Machine-learning estimates (not calculations).

Within ML-r²SCAN, CoTi2WN5 (Cm) is found to have a magnetic moment per atom of 0.001 μB/atom.

Within ML-HSE06, MgB2O4 (#82) is found to have an electronic polarisability of 5.07 Å³ per formula unit.

Within ML-r²SCAN+rVV10, Cu(111) on top of Al-ended Ti2AlC(0001) (211 MAX type) (remark: this method failed a lab check) is found to have a work of adhesion (lesser of the work of separation and twice the metal surface energy) of 3.26 J/m^2.

Within ML-r²SCAN, Li10B14O25Cl2 (#196) is found to have an electron polaron binding energy Ep of 346 meV.